{"formula": "P63/mmc Zn(0001) on Immm RbO(011)", "xc": "ML-r2SCAN+rVV10", "remark": "this method failed a lab check", "interface separation energy [J m-2]": 0.36}
{"formula": "junction between InAs0.75P0.25 and In0.25Al0.75As, strained to InAs (001)", "xc": "ML-HSE06 with spin–orbit coupling", "remark": "this method failed a lab check", "conduction band offset ΔEc (positive if lower in InAs0.75P0.25) [eV]": 0.82}
{"formula": "Bi3InTe2Se8", "sg": "No. 12", "case": "Zn replacing In, in the growth limit that most favours this defect", "xc": "ML-r2SCAN+rVV10 with HSE06 band edges", "remark": "further charges may be stable", "formation energy for EF in the middle of the band gap [eV]": 0.59}
{"formula": "Zn8Cu4Ag12Ge7PbS32", "sg": "No. 2", "xc": "ML-DFT-r2SCAN", "static dielectric constant ε0": 11.7}
{"formula": "C-type Pr2O3(110) deposited on cubic InSb(110)", "xc": "ML-r2SCAN+rVV10 with HSE06 band edges", "remark": "4f levels left out", "valence band offset ΔEv (positive if lower in InSb) [eV]": -2.35}
{"formula": "glassy Ca61Sb16Se23", "xc": "ML-r2SCAN+rVV10", "remark": "a learned potential made the glass", "E [GPa]": 35.3}
{"formula": "Sr4SiSe2", "sg": "No. 141", "xc": "ML-DFT-r2SCAN", "bulk modulus B0 [GPa]": 34.2}
{"formula": "Fd-3m HfW2(110) on P63mc GaN(11-20)", "xc": "ML-r2SCAN+rVV10 with HSE06 band edges", "remark": "this method failed a lab check", "φBn [eV]": 0.88}